Estimates from a network trained on simulations for materials that may not exist.

| formula | space group | theory | result |
|---|---|---|---|
| orthorhombic Zr3PbTi2 | Pmmn, orthorhombic | ML-DFT (r2SCAN) | density 7.58 g/cm³ |
| rhombohedral MoLa3N5 | R3, rhombohedral | ML-DFT (r2SCAN) | mean sound speed 2.98 km/s |
| K2IrGe | Cmcm | ML-r2SCAN+rVV10 | elastic constant (C66) 4.6 GPa |
| hexagonal Al2Pt2Pd | P-6c2, hexagonal | ML-DFT (r2SCAN) | states at the Fermi level 0.272 per eV per atom |